Output of a DFT surrogate for possibly hypothetical materials (not simulated directly)

- triclinic FrCrSe<sub>2</sub>O<sub>8</sub> (space group P-1, no. 2): ML-r²SCAN conduction-band effective mass 3.6 mₑ
- tetragonal HgBeTe₂ (space group P4₂/m): ML-r²SCAN conduction-band effective mass 0.53 mₑ
- orthorhombic Mg<sub>3</sub>K<sub>2</sub>CsF<sub>9</sub> (space group Cmcm, no. 63): ML-r2SCAN+rVV10 conduction-band effective mass 0.53 mₑ
- orthorhombic LiKSiF<sub>6</sub> (space group Pnma, no. 62): ML-r2SCAN+rVV10 conduction-band effective mass 0.62 mₑ
- monoclinic Ga<sub>12</sub>Ti<sub>5</sub>O<sub>28</sub> (space group C2, no. 5): ML-r2SCAN+rVV10 conduction-band effective mass 6.7 mₑ
- monoclinic Dy$_{3}$IrO$_{7}$ (space group P2$_{1}$/c): ML-r²SCAN conduction-band effective mass 5.8 mₑ
- orthorhombic Ni<sub>2</sub>OS (space group Cmc2<sub>1</sub>, no. 36): ML-r2SCAN+rVV10 conduction-band effective mass 1.87 mₑ
- AcPuN2Cl (space group P21/m): ML-r²SCAN conduction-band effective mass 7.2 mₑ
- rhombohedral PtAgF<sub>3</sub> (space group R-3c, no. 167): ML-r2SCAN+U conduction-band effective mass 0.79 mₑ
- monoclinic Al<sub>7</sub>ScSiO<sub>14</sub> (space group P2<sub>1</sub>/c, no. 14): ML-r2SCAN+rVV10 conduction-band effective mass 2.48 mₑ
- hexagonal Fe<sub>4</sub>Rb<sub>3</sub>KO<sub>8</sub> (space group P-62c, no. 190): ML-r²SCAN conduction-band effective mass 14.0 mₑ
- monoclinic Rb<sub>6</sub>BrCl<sub>5</sub> (space group C2/m, no. 12): ML-r2SCAN+rVV10 conduction-band effective mass 0.42 mₑ
- cubic SrO<sub>2</sub> (space group P4<sub>3</sub>32, no. 212): ML-r²SCAN conduction-band effective mass 1.61 mₑ
- trigonal ZnAgYF<sub>6</sub> (space group P-31c, no. 163): ML-r²SCAN conduction-band effective mass 0.57 mₑ
- tetragonal Hg<sub>2</sub>BO<sub>3</sub>Br (space group P4, no. 75): ML-r²SCAN conduction-band effective mass 0.43 mₑ
- trigonal InCaNaCl<sub>6</sub> (space group P-31c, no. 163): ML-r2SCAN+rVV10 conduction-band effective mass 1.03 mₑ